Surrogate-model predictions

film of Co2B(101) [I4/mcm] on Rb2O(110) [Fm-3m] by estimated r²SCAN+rVV10 (remark: this method failed a lab check: work of separation) -> W_sep 1.23 J/m²
Ca(111) on B-ended NbB2(0001) (aluminium diboride structure) by estimated r²SCAN+rVV10 (remark: this method has passed no lab check, and failed one on pairs that react) -> W_sep 3.19 J/m²